This document contains no calculations or measurements, only machine-learned estimates of what each named method would give. Some random noise has been added.

In the estimated r²SCAN+rVV10 description of Pt(001) in contact with NaTaO3(120) across an interface containing C at a coverage of 0.20 ML (remark: this method failed a lab check: a work of adhesion's change between two substrates), the film-substrate work of separation (including relaxation, with the impurity remaining on the surface where it is more stable) is 0.7 J m⁻².
The incremental interstitial binding energy obtained with estimated HSE06 for an interstitial Ni atom held at a vacancy whose nearest neighbours include three S in diamond cubic silicon (Fd-3m) (remark: all defects neutral) is 1.73 eV.
Estimated HSE06 puts the binding energy of the complex (positive means attraction) for neutral defects for an Au interstitial adjacent to a Pt interstitial (Au_i–Pt_i) in zinc blende ZnSe (F-43m, no. 216) at 2.3 eV.
Next is Ru(0001) on B-terminated VB2(0001) with O at 3.7 atoms per nm² trapped beneath the film (remark: not checked against measurements), where estimated r2SCAN puts the interfacial work of separation (both surfaces relaxed, impurity retained by the one that binds it more strongly) at 1.73 J m⁻².
For a film of Pd(111) on baddeleyite-structured HfO2(111) with 6.2e14 N atoms per square centimetre at the interface (remark: this method failed a lab check: a work of adhesion's change between two substrates), the relaxed film-substrate work of separation at the estimated r²SCAN+rVV10 level of theory is about 1.1 J m⁻².
Q: What is the estimated r2SCAN separation energy per unit area (after relaxation, impurity kept on the side that minimizes the energy) for the interface between Sn(100) and MoN(0001) containing an amount of H equivalent to 1.08 ML (remark: not checked against measurements)? A: 0.4 J m⁻².
Method: estimated HSE06; property: E_bind for neutral defects (energy released on pairing); structure: F on the O site paired with Sc at an interstitial site (F_O–Sc_i) in rock-salt MgO; value: 0.6 eV.
Evaluating the total vacancy-dopant binding energy for the vacancy-dopant cluster C2NV in diamond-cubic Ge (Fd-3m) (remark: all defects neutral) with estimated HSE06 gives 1.9 eV.
If you need the segregation energy (minimum dopant energy over interface sites minus its energy within the semiconductor) for Cl at an interstitial site sitting between the Bi (arsenic type) film and the SiGe(001) surface (remark: an idealized interface), estimated r2SCAN gives -3.08 eV.
If estimated r²SCAN+rVV10 is used for Ag(111) in contact with LaOBr(001) across an interface containing an amount of Cl equivalent to 0.88 ML (remark: this method failed a lab check: a work of adhesion's change between two substrates), the resulting relaxed separation work is 0.3 J m⁻².
Within estimated HSE06, the binding energy of the added interstitial for the dopant-decorated vacancy GaV in diamond cubic Si (Fd-3m) with interstitial Nb attached (remark: all defects neutral) comes to about 2.7 eV.
Density functional theory with estimated r²SCAN+rVV10 puts the work of separation (relaxed, with the impurity staying on whichever surface gives the lower energy) for Sr-terminated SrMoO3(001) covered first with S at an areal density of 3.8 nm^-2 and then with Cu(111) (remark: this method has passed no lab check, and failed one on pairs that react) at about 1.5 J m⁻².
Based on estimated r2SCAN, the segregation energy per dopant atom for an interstitial Cr atom at the interface that Si(001) forms with Y2C (relaxed from COD 1531888) (remark: an idealized interface) is estimated at -1.7 eV.
If you need the segregation energy (negative when the best interface site is more stable than a site inside the semiconductor) for interstitial Zn at the interface of SiO2 on Ge(001) (remark: an idealized interface; a learned potential made the glass), estimated r2SCAN gives -1.98 eV.
This section concerns Si-site Zn next to a Fe interstitial defect in 4H-SiC, whose binding energy for neutral defects (isolated defects minus complex) in estimated HSE06 is 3.7 eV.
For the Mo–Pd complex (Mo_Si–Pd_i) in elemental silicon, the estimated HSE06 E_bind for neutral defects (energy cost of separating the pair) is 2.35 eV.
The entry for chromium at an interstitial site adjacent to tellurium substituting for arsenic in zinc-blende aluminum arsenide records the estimated HSE06 pair binding energy (positive if bound) for neutral defects as 0.3 eV.
